Output of a DFT surrogate for materials that may not exist:

formula & symmetry & case & functional & ionisation energy [eV] \\
\hline
GeInN3Zn(001) surface & P21, no. 4 & - & ML-r²SCAN & 5.58 \\
Be4WN4 & R3m & (10-14) surface & ML-r²SCAN & 3.77 \\
Ca2Mo2O12PY(20-21) surface & P312, no. 149 & - & ML-r2SCAN+rVV10 & 7.25 \\
CuNa2PS4(100) surface & I-4, no. 82 & - & ML-r2SCAN+rVV10 & 5.49 \\